Surrogate-model predictions

compound; functional; remark; work of separation [J/m²]
fcc Th(100) deposited on trigonal SrMg2N2(10-11); estimated r2SCAN+rVV10; this method failed a lab check: work of separation; 1.4
P21/m HfTe3(001) on F-43m GaAs(110); estimated r2SCAN+rVV10; this method failed a lab check: work of separation; 0.4
orthorhombic PdSe2(001) deposited on tetragonal AgGaS2(101); estimated r2SCAN+rVV10; -; 0.4
cubic ScNiBi(110) deposited on hexagonal BN(0001); estimated r2SCAN+rVV10; -; 0.4
rhombohedral PdCoO2(0001) deposited on monoclinic Ni3Sn4(001); estimated r2SCAN+rVV10; -; 3.9
P63/mmc Hf(0001) on Cmc21 Ag5SbS4(110); estimated r2SCAN+rVV10; this method failed a lab check: work of separation; 3.1
CrB-type TaB(111) deposited on cubic LiCl(100); estimated r2SCAN+rVV10; this method failed a lab check: work of separation; 0.7
film of Ir(111) on CuAl2-type Ta2B(101); estimated r2SCAN+rVV10; this method has passed no lab check, and failed one on pairs that react; 5.4
cubic Sc3InN(110) deposited on fcc Al(111); estimated r2SCAN+rVV10; -; 1.9
orthorhombic Pd3Te2(010) deposited on marcasite-type NiSb2(010); estimated r2SCAN+rVV10; -; 1.7
fluorite-type NiSi2(110) deposited on cubic NaCl(100); estimated r2SCAN+rVV10; this method failed a lab check: work of separation; 0.3
I4/mcm Ta2Ni(110) on Pa-3 RuSe2(100); estimated r2SCAN+rVV10; this method failed a lab check: work of separation; 3.4
P63/mmc Be(10-11) on P21/c Pt5Se4(001); estimated r2SCAN+rVV10; -; 1.8
Fddd TiGe2(111) on P21/m HfS3(001); estimated r2SCAN+rVV10; this method failed a lab check: work of separation; 0.3
Ir(001) on CaO(110) (rock salt structure); estimated r2SCAN+rVV10; this method failed a lab check: a work of adhesion's change between two substrates; 2
orthorhombic BaZnF4(110) deposited on tetragonal BaTe2(101); estimated r2SCAN+rVV10; -; 0.8
P63/mmc Lu(0001) on I4/mmm Pt2Si(101); estimated r2SCAN+rVV10; -; 3.9
orthorhombic ScGe2(010) deposited on TiO2(112) (I41/amd); estimated r2SCAN+rVV10; this method failed a lab check: work of separation; 2
orthorhombic Cr3C2(101) deposited on cubic La(111); estimated r2SCAN+rVV10; -; 3.3
P-6m2 WC(10-10) on P4/nmm LaOF(101); estimated r2SCAN+rVV10; this method failed a lab check: work of separation; 1.2
Pnnm Pd2B(010) on Pm-3m NbRh3(100); estimated r2SCAN+rVV10; -; 4
orthorhombic V3B4(001) deposited on α-MoB(001); estimated r2SCAN+rVV10; -; 5.8
cubic CdF2(111) deposited on orthorhombic BaPdS2(010); estimated r2SCAN+rVV10; -; 0.7
hexagonal YCu5(0001) deposited on tetragonal FeNi(001); estimated r2SCAN+rVV10; -; 3.3
fcc Ag(100) deposited on delafossite PtCoO2(0001); estimated r2SCAN+rVV10; -; 3.7
P63/mmc Nb2GaC(10-10) on Fm-3m K2PtCl6(110); estimated r2SCAN+rVV10; this method failed a lab check: work of separation; 1.5
film of Pb(111) on Al2O3(11−20) (corundum type); estimated r2SCAN+rVV10; this method failed a lab check: a work of adhesion's change between two substrates; 0.5
hexagonal BaNiO3(10-10) deposited on monoclinic Nb2O5(100); estimated r2SCAN+rVV10; -; 0.9
Fm-3m CaF2(111) on Fm-3m Ar(111); estimated r2SCAN+rVV10; -; 0.2
Fm-3m Au(100) on R-3m MoB2(01-12); estimated r2SCAN+rVV10; -; 2.9
orthorhombic BiVO4(010) deposited on orthorhombic InGaN2(010) [wurtzite (10-10)]; estimated r2SCAN+rVV10; -; 1.2
Fm-3m HoTe(100) on P6/mmm YB2(10-11); estimated r2SCAN+rVV10; -; 1.4